Surrogate-model predictions

Fm-3m GeTe(100) on Fm-3m CdO(100) by ML-predicted r2SCAN+rVV10 -> work per unit area to separate the interface into two free surfaces 0.84 J/m2
orthorhombic Sr2Nb2O7(010)/tetragonal CdSnP2(100) by ML-predicted r2SCAN+rVV10 -> work per unit area to separate the interface into two free surfaces 0.25 J/m2